Within ML-r2SCAN with HSE06 band edges, the H interstitial (H_i) in SrHfN2 (strontium hafnium nitride) [No. 166] (remark: further charges may be stable) is found to have a charge-state transition level (0/+) referenced to the VBM of 1.18 eV.

Within ML-r2SCAN+rVV10, the (100) surface of K2NaSb [F-43m] is found to have an IP of 2.13 eV.

a film of Fm-3m CaO(100) on P63mc ZnS(0001)A [4H polytype] was studied in ML-r2SCAN+rVV10 with HSE06 band edges, where its ΔE_v (film relative to the substrate) equals -0.33 eV.

In2ZnAlMg3Sr6 [No. 216] was studied in ML-DFT (r2SCAN), where its bulk elastic modulus equals 27.7 GPa.